Estimates, from a fitted model

For each compound: ML-estimated band gap [eV]; ML-estimated atomic volume Ω [Å³]; ML-estimated formation enthalpy [eV per atom]; ML-estimated Young's modulus E [GPa]
Ge0.37TePb0.63 | 0.45 31.4 -0.30 45
ClGe3O8Sr3 | 4.75 15.86 -2.61 100
Mg0.9506Ga1.98Co0.0194O4 | 4.88 10.18 -2.53 240
W0.2Mo0.8O2 [P6_3/mmc] | 1.01 10.84 -2.08 260
CdCsLaSe3 | 2.74 33.3 -1.59 32
Cu1.85Zn0.66Cd0.44Sn0.9Ge0.1S4.1 [I-4] | 1.44 20.4 -0.56 73
Rb2Mo2.98Hf0.02Se3O16 | 3.13 15.57 -1.64 52
C6F0.8Cl5.2 | 3.64 17.84 -0.19 12
CsZn0.8AsRu0.2 | 0.52 30.1 -0.51 36
Ba3Nb3O12Pr | 3.98 14.61 -3.27 150
Ga0.6Tl2InAl0.4Se4 | 1.73 27.4 -0.64 36
Li3Na5S3Se | 3.40 19.77 -1.37 53
BiIn2Ga0.85Al0.15S6 | 1.87 23.5 -0.68 53
K0.1Rb2.9Sb | 1.03 46.5 -0.48 14
Ba4Bi3O19Sc7 | 3.37 14.14 -3.09 160
RbYSe2 | 3.23 30.2 -2.00 60